Machine-learning estimates, not calculations

| compound | functional | remark | result |
|---|---|---|---|
| P6/mmm CoSn(10-10) on Pc Ag2ZnSiS4(010) | ML-predicted r2SCAN+rVV10 | this method failed a lab check: work of separation | work per unit area to separate the interface into two free surfaces 1.2 J/m2 |
| hexagonal NbN(10-12) with an orthorhombic LaRh(001) overlayer | ML-predicted r2SCAN+rVV10 | - | work per unit area to separate the interface into two free surfaces 3.8 J/m2 |
| cubic Rb3AuO(100) with a tetragonal CuBSe2(101) overlayer | ML-predicted r2SCAN+rVV10 | - | work per unit area to separate the interface into two free surfaces 0.9 J/m2 |
| Pnnm Pd2B(110) on P-3m1 PtTe2(0001) | ML-predicted r2SCAN+rVV10 | - | work per unit area to separate the interface into two free surfaces 1.3 J/m2 |
| orthorhombic ZrGe2(010) with a cubic PtSn2(111) overlayer | ML-predicted r2SCAN+rVV10 | - | work per unit area to separate the interface into two free surfaces 1.8 J/m2 |
| cubic ZrO2(111) with a hexagonal Be(10-10) overlayer | ML-predicted r2SCAN+rVV10 | this method failed a lab check: work of separation | work per unit area to separate the interface into two free surfaces 1 J/m2 |
| cubic TlCl(100) with a cubic Pt(111) overlayer | ML-predicted r2SCAN+rVV10 | this method failed a lab check: work of separation | work per unit area to separate the interface into two free surfaces 0.8 J/m2 |
| Ba(110) in contact with TaC(110) | ML-predicted r2SCAN+rVV10 | this method has passed no lab check, and failed one on pairs that react | reversible work per unit area to separate the interface into two free surfaces 2.6 J/m2 |
| hexagonal Ti2AlN(0001) with an orthorhombic HfSi(001) overlayer | ML-predicted r2SCAN+rVV10 | - | work per unit area to separate the interface into two free surfaces 3.9 J/m2 |
| Pm-3m MgPd(111) on Pm-3m YMg(110) | ML-predicted r2SCAN+rVV10 | - | work per unit area to separate the interface into two free surfaces 2.9 J/m2 |
| cubic MgAl2O4(111) with a tetragonal BaCu2O2(100) overlayer | ML-predicted r2SCAN+rVV10 | - | work per unit area to separate the interface into two free surfaces 2.7 J/m2 |
| Nb(110) in contact with NbC(001) | ML-predicted r2SCAN+rVV10 | this method has passed no lab check, and failed one on pairs that react | reversible work per unit area to separate the interface into two free surfaces 3.7 J/m2 |
| trigonal Sc2C(10-10) with a hexagonal ZrTe(10-11) overlayer | ML-predicted r2SCAN+rVV10 | - | work per unit area to separate the interface into two free surfaces 2 J/m2 |
| orthorhombic YScO3(100) with an orthorhombic CdP2(100) overlayer | ML-predicted r2SCAN+rVV10 | - | work per unit area to separate the interface into two free surfaces 0.9 J/m2 |
| P4/mmm Sr2Nb5O9(001) on Im-3m Cr(110) | ML-predicted r2SCAN+rVV10 | - | work per unit area to separate the interface into two free surfaces 2.1 J/m2 |
| trigonal PtTe2(0001) with a cubic V3Sn(100) overlayer | ML-predicted r2SCAN+rVV10 | - | work per unit area to separate the interface into two free surfaces 1.9 J/m2 |
| C2/m Ti8Se3(001) on R-3m PdCoO2(01-12) | ML-predicted r2SCAN+rVV10 | - | work per unit area to separate the interface into two free surfaces 3.5 J/m2 |
| Re(0001) in contact with TaN-terminated Ta2N(10−11) | ML-predicted r2SCAN+rVV10 | this method has passed no lab check, and failed one on pairs that react | reversible work per unit area to separate the interface into two free surfaces 3.7 J/m2 |
| P4/nmm InBi(102) on Immm Rb2PtS2(011) | ML-predicted r2SCAN+rVV10 | this method failed a lab check: work of separation | work per unit area to separate the interface into two free surfaces 0.3 J/m2 |
| trigonal La2O2S(0001) with a tetragonal Zr2Ni(211) overlayer | ML-predicted r2SCAN+rVV10 | this method failed a lab check: work of separation | work per unit area to separate the interface into two free surfaces 1.8 J/m2 |
| P4/mmm NbIr(110) on Fm-3m Co2FeAl(100) | ML-predicted r2SCAN+rVV10 | - | work per unit area to separate the interface into two free surfaces 6.1 J/m2 |
| trigonal ZrS2(0001) with a cubic Cs2GeF6(111) overlayer | ML-predicted r2SCAN+rVV10 | - | work per unit area to separate the interface into two free surfaces 0.2 J/m2 |
| R-3m Bi4Se3(0001) on P-3m1 SrZn2P2(0001) | ML-predicted r2SCAN+rVV10 | this method failed a lab check: work of separation | work per unit area to separate the interface into two free surfaces 0.6 J/m2 |
| rhombohedral Cs2O(0001) with an orthorhombic ZrSi(010) overlayer | ML-predicted r2SCAN+rVV10 | this method failed a lab check: work of separation | work per unit area to separate the interface into two free surfaces 0.6 J/m2 |